formula  space group  system  functional  remark  result
Sr2Bi2O7  Imma  La on Sr's site  ML-HSE06  further charges may be stable  (0/1+) CTL above the VBM 1.68 eV
BaCa4S5  I4/mmm  (112) surface, from the bulk band edges  ML-HSE06  -  ionization potential (IP) 5.08 eV
tetragonal PdGeN2(001)  I-42d  -  ML-r²SCAN  -  NH3 adsorption energy using the regularized-restored SCAN (r²SCAN) functional -1.29 eV
triclinic Hf3ZrIn4O16(01-1)  P-1  -  ML-r²SCAN  -  ionization potential (IP) 6.53 eV
orthorhombic SrBa3Ge2  Pmc2_1  germanium vacancy  ML-r²SCAN with HSE06 band edges  further charges may be stable  (0/1+) CTL above the VBM 0.46 eV
monoclinic TiO(20-1)/orthorhombic LaGaO3(100) junction  -  -  ML-r²SCAN+rVV10  this method failed a lab check  work of separation 2.25 J/m^2
tetragonal BaPt2P2(101)  P4/nmm  -  ML-r²SCAN  -  vacuum work function 3.30 eV
amorphous 54.9ZnO·30.1SnO2·11.4WO3·3.6Al2O3  -  -  ML-r²SCAN  a learned potential made the glass  ε(0) 14.4
Ba8Pd4Co  R-3m  -  ML-r²SCAN  -  ωp 1.83 eV
triclinic Na3Li2Cu3Cd4O12  P-1  -  ML-r²SCAN+U  without LO-TO splitting  maximum zone-center phonon frequency (no LO-TO splitting) 695 cm^-1
orthorhombic Sr3Mn2O7(110)  Cmc2_1  from the bulk band edges  ML-HSE06  -  ionization potential (IP) 6.50 eV
monoclinic Y12Zr3Bi4As13  Pm  -  ML-r²SCAN  -  estimated band gap 0.00 eV
RbKIn2Se4  P4/nbm  temperature: 300  ML-r²SCAN+rVV10  -  isotopically pure average lattice thermal conductivity at 300 K (r2SCAN, BTE) 1.43 W/m-K
Au(111)/tugarinovite-type WO2(100)  -  -  ML-r²SCAN+rVV10  this method failed a lab check  work of separation 1.24 J/m^2
monoclinic Mg(ClO4)2(10-1)  P2_1/c  from the bulk band edges  ML-HSE06  -  ionization potential (IP) 10.52 eV
a-SiO2/a-HfO2 (oxide layer: 75% Na + 25% W)  -  -  ML-r²SCAN  a learned potential made the glass; this method failed a lab check; the HfO2 is largely crystalline  threshold voltage shift ΔVth -1.351 V
amorphous Al41Co37B13La9 oxide  -  -  ML-r²SCAN+rVV10  a learned potential made the glass  ρ 4.19 g/cm^3
amorphous 35GeO2·25SnO2·20SiO2·20ZnO  -  -  ML-r²SCAN  a learned potential made the glass  ε(0) 9.2
AgVO3  Cm  Si on V's site  ML-HSE06  further charges may be stable  (1-/0) CTL above the VBM 0.80 eV
orthorhombic Ba3Ag2In9(112)  Immm  -  ML-r²SCAN  -  vacuum work function 3.38 eV
amorphous 56.4TiO2·22.7Al2O3·20.9SiO2  -  -  ML-r²SCAN+rVV10  a learned potential made the glass  per-atom formation energy -3.19 eV/atom
rhombohedral B6As  R-3m  -  ML-r²SCAN+rVV10, quasi-harmonic to first order  -  direction-averaged linear expansion coefficient αL(300 K) computed with the r2SCAN functional 3.1 10⁻⁶/K
a-SiO2/a-HfO2 (oxide layer: 75% U + 25% Ta)  -  -  ML-r²SCAN  a learned potential made the glass; this method failed a lab check; the HfO2 is largely crystalline  threshold voltage shift ΔVth -0.260 V
trigonal TlPt2Se3  P-3m1  -  ML-PBEsol  -  bulk modulus 39.4 GPa